Rough figures, taken from calculations and perturbed at random

The P_N-F_i complex in alpha-GaN was studied in approximate HSE06 (remark: F_i can rearrange into a lower defect), where its charge-neutral pair binding energy equals 0.69 eV.
Al at a site normally held by Mg directly beside B substituting for Mg in rock-salt MgO was studied in approximate HSE06 (remark: Al_Mg–B_Mg can rearrange into a lower defect), where its binding energy (positive if they attract) (Al_Mg(+1) + B_Mg(0) → Al_Mg–B_Mg(+1)) equals 0.27 eV.
A Zr_Sc substitution beside substitutional F on the O sublattice in cubic Sc2O3 (Ia-3) was studied in approximate HSE06, where its complex binding energy, F_O(+1) + Zr_Sc(-1) → F_O–Zr_Sc(0) equals 0.59 eV.
The H interstitial next to the Ta_Hf substitutional defect in ferroelectric orthorhombic HfO2 was studied in approximate HSE06 (remark: some electrons of Ta_Hf–H_i(-5) may be the host's own; some electrons of Ta_Hf–H_i(-6) may be the host's own; Ta_Hf–H_i(-6) may not be converged), where its thermodynamic charge transition level (-5/-6) from the valence band equals 5.97 eV.
Within approximate HSE06, N occupying one O site paired with the Si-on-Al substitution at nearest-neighbour distance in α-Al2O3 (R-3c) is found to have a binding energy with the Fermi level at mid-gap of 1.14 eV.
Within approximate HSE06, the P_Si-P_Si pair in 4H-SiC is found to have a complex binding energy with E_F at the valence band's top of -0.59 eV.
Ti migration by the vacancy mechanism in YOF (R-3m) (rhombohedral, on Y's site, paired with a vacancy of Y, charge -2) was studied in approximate r2SCAN (remark: In r2SCAN the search met a form with two or more host atoms on other elements' sites, 2.3 eV under the path's top; The lowest form's or the saddle's largest moves, in the smaller cell and then in HSE06, add up to over 0.8 Å, so HSE06's value is less sure), where its diffusion barrier (within the (0 0 1) plane) equals 3.21 eV.
Al(i), q = +1 in bulk 2H-WS2 was studied in approximate HSE06 (remark: r2SCAN's barrier changed by -0.12 eV from the smaller supercell to the larger, so it may not be converged in the cell's size), where its kinetic barrier to long-range diffusion (within the (0 0 1) plane) equals 0.89 eV.
Within approximate HSE06, a nearest-neighbor pair of a vacant Ga site and Li replacing a Zn atom in InGaZnO4 (P2/m) (an ordered alloy) (remark: the host may rearrange around Li_Zn–v_Ga(+1); Li_Zn–v_Ga can rearrange into a lower defect; the host may rearrange around v_Ga(0); v_Ga can rearrange into a lower defect) is found to have a fixed-charge binding energy for Li_Zn(+1) + v_Ga(0) → Li_Zn–v_Ga(+1) of 2.48 eV.
The Zn monovacancy directly beside the Li_Zn substitutional defect in zinc-blende ZnSe (F-43m) was studied in approximate HSE06 (remark: Li_Zn–v_Zn can rearrange into a lower defect), where its -2/-3 level relative to the VBM equals 1.06 eV.
S on O's site next to interstitial Ga in β-Ga2O3 (C2/m) was studied in approximate HSE06 (remark: S_O–Ga_i(+5) may not be converged; S_O–Ga_i(+3) may not be converged), where its charge transition level (+5/+3) below the conduction band minimum equals 3.49 eV.
Within approximate HSE06, a Hf_La substitution paired with a vacant La site in hexagonal La2O3 (P-3m1) (remark: the host may rearrange around v_La(0)) is found to have a binding energy for E_F pinned at the host's own trapped hole's level of 0.78 eV.